Q: What does ML-DFT (r2SCAN) give for monoclinic ZrAu₂Pt [P2₁/c]?
A: The bulk modulus is 173 GPa.

Task: estimate the ML model of a learned potential result for amorphous titanium yttrium silicon oxide (Y/(Ti+Y+Si) = 0.33, Si/(Ti+Y+Si) = 0.11).
Answer: density 4.48 g/cm³

Q: What does ML-r²SCAN+rVV10 give for Cu(001) on AlF3(01−12) (rhombohedral trifluoride structure) (remark: this method failed a lab check)?
A: The work of separation is 0.43 J/m².

Q: What does ML-r²SCAN+rVV10 with HSE06 band edges give for rhombohedral PdCoO₂(011̄5)/cubic Sc₂O₃(110) (remark: this method failed a lab check)?
A: The electron barrier is 2.77 eV.